ML estimates for possibly hypothetical materials (not simulated directly)

| formula | symmetry | functional | remark | estimated bandgap [eV] |
|---|---|---|---|---|
| monoclinic Al$_8$O$_{15}$Pr$_2$ | C2/c | ML-HSE06 | 4f levels left out | 6.00 |
| cubic CaO$_{12}$Tl$_4$U$_3$ | Im$\bar{3}$m | ML-HSE06 | - | 3.15 |
| BaSn2I6 | C2/m | ML-HSE06 | - | 2.82 |
| C12H14N4CeS6 | P-1 | ML-HSE06 | - | 1.74 |
| hexagonal CuNdO$_8$Ru$_2$ | P6$_3$ | ML-GW (G₀W₀@r²SCAN) | 4f levels left out | 0.87 |
| monoclinic N$_4$SbScZn$_2$ | Pm | ML-HSE06 | - | 1.82 |
| tetragonal Fe$_2$Li$_6$Ru$_3$S$_4$ | I4$_1$/amd | ML-HSE06 | - | 0.00 |
| monoclinic Te$_4$Ti$_2$Zr | C2/m | ML-HSE06 | - | 0.00 |